1. FeB2 (Pnma), Mn on Fe's site: an ML model of the study of a defect (r²SCAN, against HSE06's band edges) (remark: further charges may be stable) E_f(defect) at EF = (EV + EC)/2 for the most favorable chemical potentials 0.51 eV
2. Ba2FeTaO6 (Fm-3m): ML-r2SCAN ε_elec from r2SCAN 5.41